Surrogate-model predictions for known or invented materials:

According to ML-r²SCAN, quasi-harmonic to first order, Ba₂La₂Si₇Ge₇ (P2/m) has a mean linear thermal expansion at 300 K by r2SCAN of 11.8 10⁻⁶/K. At the ML-HSEsol level, SrBe2P2 (Pnma) shows an estimated band gap of 1.22 eV.